Machine-learning estimates, not calculations

Within ML-predicted r2SCAN+rVV10, SrSn (001) [Cmcm] on AlGaN2 (010) [Pmc2_1] [wurtzite (10-10)] (remark: this method failed a lab check: work of separation) is found to have an interfacial work of separation of 1.33 J/m^2.

FeRh (100) [Pm-3m] on Nb6C5 (021) [C2/m] was studied in ML-predicted r2SCAN+rVV10, where its interfacial work of separation equals 4.08 J/m^2.

TiSi (001) [Pnma] on Cu (110) [Fm-3m] was studied in ML-predicted r2SCAN+rVV10, where its interfacial work of separation equals 2.84 J/m^2.

Within ML-predicted r2SCAN+rVV10, R-3 Mo3Te4(10-11) on Pbcm TlF(100) (remark: this method failed a lab check: work of separation) is found to have an interfacial work of separation of 0.36 J/m^2.

Within ML-predicted r2SCAN+rVV10, a film of Ir (111) on Ta2C (01−12) (remark: this method has passed no lab check, and failed one on pairs that react) is found to have an interfacial work of separation of 4.77 J/m^2.

Within ML-predicted r2SCAN+rVV10, a film of Li (110) on YF3 (001) (remark: this method failed a lab check: a work of adhesion's change between two substrates) is found to have an interfacial work of separation of 1.18 J/m^2.

Within ML-predicted r2SCAN+rVV10, Al(001) on TiO2(001) (anatase structure) (remark: this method failed a lab check: a work of adhesion's change between two substrates) is found to have an interfacial work of separation of 1.17 J/m^2.

Within ML-predicted r2SCAN+rVV10, ScNi2 (110) [Fd-3m] on ZrGeTe4 (010) [Cmc2_1] (remark: this method failed a lab check: work of separation) is found to have an interfacial work of separation of 1.85 J/m^2.

WB (001) [I4_1/amd] on Bi2Ru2O7 (100) [Fd-3m] was studied in ML-predicted r2SCAN+rVV10, where its interfacial work of separation equals 1.97 J/m^2.

HoMg (100) [Pm-3m] on RbAlF4 (001) [P4/mbm] was studied in ML-predicted r2SCAN+rVV10 (remark: this method failed a lab check: work of separation), where its interfacial work of separation equals 0.41 J/m^2.

Within ML-predicted r2SCAN+rVV10, ZrB12 (100) [Fm-3m] on GaP (100) [F-43m] (remark: this method failed a lab check: work of separation) is found to have an interfacial work of separation of 2.7 J/m^2.

ScS (100) [Fm-3m] on Sr2Sn (100) [Pnma] was studied in ML-predicted r2SCAN+rVV10 (remark: this method failed a lab check: work of separation), where its interfacial work of separation equals 0.59 J/m^2.

Within ML-predicted r2SCAN+rVV10, Nb3Ge (110) [Pm-3n] on ZnS (110) [F-43m] (remark: this method failed a lab check: work of separation) is found to have an interfacial work of separation of 2.48 J/m^2.

Pt2Ge3 (100) [Pnma] on TiGe2 (111) [Fddd] was studied in ML-predicted r2SCAN+rVV10, where its interfacial work of separation equals 2.27 J/m^2.

Cr5B3 (001) [I4/mcm] on CoGa (110) [Pm-3m] was studied in ML-predicted r2SCAN+rVV10, where its interfacial work of separation equals 4.65 J/m^2.

LuS (100) [Fm-3m] on KLuS2 (10-11) [R-3m] was studied in ML-predicted r2SCAN+rVV10 (remark: this method failed a lab check: work of separation), where its interfacial work of separation equals 0.51 J/m^2.

IrO2 (101) [P4_2/mnm] on Pt (111) [Fm-3m] was studied in ML-predicted r2SCAN+rVV10, where its interfacial work of separation equals 2.33 J/m^2.

Within ML-predicted r2SCAN+rVV10, Im-3m W(110) on Im-3m Mo(100) is found to have an interfacial work of separation of 5.71 J/m^2.

Within ML-predicted r2SCAN+rVV10, LiPb (11-20) [R-3m] on NaCl (100) [Fm-3m] (remark: this method failed a lab check: work of separation) is found to have an interfacial work of separation of 0.3 J/m^2.

YGe (001) [Cmcm] on Ti2InN (0001) [P6_3/mmc] was studied in ML-predicted r2SCAN+rVV10, where its interfacial work of separation equals 2.92 J/m^2.

Within ML-predicted r2SCAN+rVV10, InVO4 (011) [Cmcm] on GaP (110) [F-43m] is found to have an interfacial work of separation of 0.73 J/m^2.

Within ML-predicted r2SCAN+rVV10, LaOS (110) [Cmce] on HfO2 (111) [Fm-3m] is found to have an interfacial work of separation of 0.79 J/m^2.

Within ML-predicted r2SCAN+rVV10, Pd (111) [Fm-3m] on ZnSiAs2 (100) [I-42d] (remark: this method failed a lab check: work of separation) is found to have an interfacial work of separation of 2.6 J/m^2.

Within ML-predicted r2SCAN+rVV10, Fe2O3 (0001) [R-3c] on SiO2 (101) [I-42d] is found to have an interfacial work of separation of 2 J/m^2.

Within ML-predicted r2SCAN+rVV10, P-62m Pd2Si(0001) on C2 Ni5Ge3(110) is found to have an interfacial work of separation of 3.23 J/m^2.

LaTe (100) [Fm-3m] on CuAu3 (100) [Pm-3m] was studied in ML-predicted r2SCAN+rVV10, where its interfacial work of separation equals 1.82 J/m^2.

Within ML-predicted r2SCAN+rVV10, Nb5Te4 (110) [I4/m] on BaMg2As2 (10-11) [P-3m1] (remark: this method failed a lab check: work of separation) is found to have an interfacial work of separation of 0.53 J/m^2.

Within ML-predicted r2SCAN+rVV10, Ti2O (01-11) [P-3m1] on KAuO2 (001) [Pmmm] (remark: this method failed a lab check: work of separation) is found to have an interfacial work of separation of 0.24 J/m^2.

I4/mcm Nb5Si3(110) on I4/mmm Li2CN2(101) was studied in ML-predicted r2SCAN+rVV10 (remark: this method failed a lab check: work of separation), where its interfacial work of separation equals 1.28 J/m^2.

Zn (0001) [P6_3/mmc] on PbTe (111) [Fm-3m] was studied in ML-predicted r2SCAN+rVV10 (remark: this method failed a lab check: work of separation), where its interfacial work of separation equals 0.47 J/m^2.

Within ML-predicted r2SCAN+rVV10, Ta2Te3 (20-1) [C2/m] on CaMg2As2 (10-11) [P-3m1] (remark: this method failed a lab check: work of separation) is found to have an interfacial work of separation of 0.43 J/m^2.

Within ML-predicted r2SCAN+rVV10, Au (110) [Fm-3m] on CaPtO3 (110) [Cmcm] (remark: this method failed a lab check: work of separation) is found to have an interfacial work of separation of 1.89 J/m^2.